Crystal & Space group & Case & Theory & Remark & Result \\
\hline
Ca₄Mo₄W₂C₇ & P3, trigonal & - & ML-r²SCAN & - & electrical resistivity at 300 K 81 μΩ·cm \\
NaPrSnSe₃ & P3m1, trigonal & neutral selenium monovacancy, under selenium-rich conditions & ML-r2SCAN+rVV10 & - & energy of formation 3.40 eV \\
Ge & Fd-3m & Sb on Ge's site & ML-HSE & further charges may be stable & (+/0) charge transition level above the VBM 0.91 eV \\
Cr₂Ge(10-10) slab & P31m, trigonal & - & ML-r²SCAN & - & E_vac − E_F 4.54 eV \\
Ba₆Sr₄V₂Ga₂OsTa₂W₃O₃₀ & Immm, orthorhombic & - & ML-r2SCAN+U & - & bulk modulus K 175 GPa \\
Li₂SrSiO₄ & I-42m, tetragonal & - & ML-GW (G₀W₀@HSE06) & - & predicted electronic band gap 8.86 eV \\
amorphous Hf₀.₉Si₀.₁O₂ gate dielectric on WS₂ monolayer & - & - & ML-r2SCAN with hybrid band edges & a learned potential made the glass; this method failed a lab check & CBO (Hf₀.₉Si₀.₁O₂ minus WS₂) 1.93 eV \\
GeZr12C8O8 & R-3m & - & ML-r²SCAN & - & modulus of elasticity in shear 73 GPa \\
amorphous Si–Al–B–O–N (19.6 at.% Si, 15.1 at.% Al, 6.1 at.% B, 34.9 at.% O and 24.2 at.% N) & - & - & ML-r2SCAN+rVV10 & a learned potential made the glass & mass density (ρ) 2.77 g/cc \\
hexagonal WN(0001)/orthorhombic Sr₂SnS₄(100) interface & - & - & ML-r2SCAN+rVV10 with HSE06 band edges & this method failed a lab check & n-SBH 0.99 eV \\
tetragonal BiOCl(001)/Al₂AsP(001) (P-4m2) [zincblende (100)] stack & - & - & ML-r2SCAN+rVV10 with HSE06 band edges & - & valence band offset ΔE_v (positive if lower in Al₂AsP) -3.09 eV \\
hexagonal Cr₂AlC(0001)/cubic OsSi(100) interface & - & - & ML-r2SCAN+rVV10 with HSE06 band edges & this method failed a lab check & n-SBH 0.68 eV \\
amorphous Al48Si30Zr22 oxide & - & - & ML-r2SCAN+rVV10 & a learned potential made the glass & energy of formation -3.21 eV atom⁻¹ \\
amorphous Al54Ti30Bi9Zr7 oxide & - & - & ML-r2SCAN+rVV10 & a learned potential made the glass & Young's modulus 131 GPa \\
cubic VN(100)/cubic PoO₂(110) & - & - & ML-r2SCAN+rVV10 & this method failed a lab check & separation work 1.33 J/m2 \\
monolayer BiOI on NbS2 & - & - & ML-r2SCAN+rVV10 with HSE06 band edges & this method failed a lab check & n-SBH 1.31 eV \\
ordered ZrGe₀.₅Si₁.₅(1 2 2) slab & Amm2, orthorhombic & - & ML-r²SCAN & - & r²SCAN adsorption energy of NH₃ -1.18 eV \\
Zn₂₄NbTa₁₅O₆₄ & Cm, monoclinic & - & ML-HSE & - & predicted electronic band gap 4.83 eV \\
amorphous Si₁₇.₆La₁₄.₄Ta₃.₂O₆₄.₈ & - & - & ML-HSE & a learned potential made the glass & predicted E_g (with band tails) 5.60 eV \\
AgAuSe4 & P21/m & - & ML-r2SCAN+rVV10 & - & predicted electronic band gap 0.00 eV \\
Sr₃Tc₆P₂O₁₇ & Cmc2₁, orthorhombic & - & ML-HSE & - & predicted electronic band gap 1.87 eV \\
Si & P6₃/mmc, hexagonal & aluminum on a lattice site, in the growth environment that most promotes this defect & ML-r2SCAN with HSE06 band edges & further charges may be stable & defect formation energy with E_F halfway between the VBM and CBM 0.55 eV \\
HgBeS₂ & Cm, monoclinic & - & ML-r²SCAN & without LO-TO splitting & top zone-centre optical mode 537 cm^-1 \\
SmRh3Cu2 & Imma & - & ML-r²SCAN & - & modulus of elasticity in shear 65 GPa \\
WNiRhIr & I-4m2, tetragonal & - & ML-HSE & - & predicted electronic band gap 0.00 eV \\
LiCrTiO₄(0 0 1) slab & P4₃22, tetragonal & - & ML-r²SCAN & - & E_vac − E_VBM 4.97 eV \\
In₀.₅Ga₀.₅Sb/Hg₀.₅Cd₀.₅S heterojunction on a (001) InP substrate & - & - & ML-HSE06 with spin–orbit coupling & this method failed a lab check & conduction band offset ΔE_c (positive if lower in In₀.₅Ga₀.₅Sb) -0.88 eV \\
Zn₀.₉₃₇₅Mg₀.₀₆₂₅S₀.₁₂₅Se₀.₈₇₅/In₀.₃₇₅Al₀.₆₂₅P₀.₇₅Sb₀.₂₅ heterojunction on a (001) InP substrate & - & - & ML-HSE06 with spin–orbit coupling & this method failed a lab check & valence band offset ΔE_v (positive if lower in In₀.₃₇₅Al₀.₆₂₅P₀.₇₅Sb₀.₂₅) -0.73 eV \\
C10B12CuBr2O8S2 & P21/c & - & ML-r2SCAN+rVV10 & - & formation energy -0.97 eV atom⁻¹ \\
amorphous Si44Zr26Al16Ba14 oxide & - & - & ML-r²SCAN & a learned potential made the glass & low-frequency dielectric constant 9.6 \\
CaSn2Se4F2 & Aea2 & - & ML-r²SCAN & without LO-TO splitting & top zone-centre optical mode 424 cm^-1 \\
Cu3InSe4 & I-42m & (110) surface & ML-r²SCAN & - & E_vac − E_F 5.61 eV \\